Machine-learning estimates, not calculations

We ran ML-HSE06 on the 1NN complex of the Ga-on-N substitution with P substituting for N in beta-Si3N4 (P63/m) (remark: shallow levels aren't counted) and found that its E_C − ε(+3/+2) is 5.65 eV.
When a complex of an extra C atom between lattice sites and Cl at an interstitial site at nearest-neighbour separation in θ-Al2O3 is calculated with ML-estimated HSE06 (remark: shallow levels aren't counted), the 0/-1 thermodynamic level below the CBM is 2.4 eV.
When an extra, interstitial H atom paired with an extra, interstitial N atom in hafnon (HfSiO4) is calculated with surrogate HSE06 (remark: shallow levels aren't counted), the transition level below conduction band (-1/-2) is 0.74 eV.
We ran estimated HSE06 on one Si atom in place of a host C atom adjacent to Lu on the C sublattice in 4H-SiC (P63mc) (remark: shallow levels aren't counted) and found that its transition level below conduction band (+2/+1) is 2.25 eV.
We ran surrogate HSE06 on the In_Zr-Ti_Zr complex in baddeleyite (ZrO2) (remark: shallow levels aren't counted) and found that its 0/-1 thermodynamic level below the CBM is 4.54 eV.
When a missing Si atom next to the vanadium interstitial in sinoite (disilicon dinitride oxide) is calculated with surrogate HSE (remark: shallow levels aren't counted), the (2−/1−) CTL below the CBM is 3.09 eV.